Machine-learning estimates, not calculations

crystal	space group	system	method	result
β-N4Si3	P63/m, no. 176	(Be_Si + Y_Si) complex	ML-predicted HSE06 hybrid DFT	binding energy (positive if they attract) (Be_Si(-2) + Y_Si(-1) → Be_Si–Y_Si(-3)) -1 eV
alpha-quartz O2Si	-	(F_O + Na_i) complex	ML-HSE06 hybrid DFT	binding energy (positive if they attract) (F_O(+1) + Na_i(+1) → F_O–Na_i(+2)) -1.07 eV
Si	-	(B_Si + Ga_Si) complex	estimated HSE06 hybrid DFT	binding energy (positive if they attract) (Fermi level at the conduction band's bottom) -0.45 eV
Cu2O	Pn-3m	Ga on Cu's site next to K on Cu's site	ML-estimated HSE06 hybrid DFT	binding energy (positive if they attract) (Ga_Cu(0) + K_Cu(0) → Ga_Cu–K_Cu(0)) 0.06 eV
alpha-Al2O3	R-3c	Cd on Al's site next to Na on Al's site	surrogate HSE06 hybrid DFT	binding energy (positive if they attract) (Cd_Al(0) + Na_Al(+1) → Cd_Al–Na_Al(+1)) 0.67 eV
h-BN	-	(F_i + O_i) complex	ML-estimated HSE06 hybrid DFT	binding energy (positive if they attract) (F_i(+1) + O_i(0) → F_i–O_i(+1)) 1.69 eV
CuAu-I ordered InGaAs2	P-4m2	Mg on Ga's site next to W on Ga's site, an ordered alloy	surrogate HSE06 hybrid DFT	binding energy (positive if they attract) (Mg_Ga(-1) + W_Ga(+2) → Mg_Ga–W_Ga(+1)) 0.49 eV
c-In2O3	-	(Ge_In + La_In) complex	estimated HSE06 hybrid DFT	binding energy (positive if they attract) (Ge_In(+1) + La_In(0) → Ge_In–La_In(+1)) 0.2 eV
HfO4Si	I41/amd, no. 141	(Mg_Hf + Re_Hf) complex	estimated HSE06 hybrid DFT	binding energy (positive if they attract) (Mg_Hf(-2) + Re_Hf(-2) → Mg_Hf–Re_Hf(-4)) -1.13 eV
Ge	-	(V_Ge + Fe_i) complex	ML-estimated HSE06 hybrid DFT	binding energy (positive if they attract) (Fermi level at the conduction band's bottom) 1.55 eV
HfZrO4	Pc	Li on Hf's site next to Ti on Hf's site, an ordered alloy	ML-HSE06 hybrid DFT	binding energy (positive if they attract) (Li_Hf(+1) + Ti_Hf(+1) → Li_Hf–Ti_Hf(+2)) 0.34 eV
m-HfO2	-	(W_Hf + Fe_i) complex	ML-estimated HSE06 hybrid DFT	binding energy (positive if they attract) (W_Hf(-1) + Fe_i(-1) → W_Hf–Fe_i(-2)) 0.93 eV